Surrogate-model predictions

Task: estimate the estimated r2SCAN+rVV10 result for the hexagonal SrPd5 (0001)/β-Ta2N (11-2-1) interface.
Answer: interface separation energy 4.2 J m-2

Task: estimate the estimated r2SCAN+rVV10 result for the bct In (110)/3C-Ag (100) interface.
Answer: interface separation energy 1.63 J m-2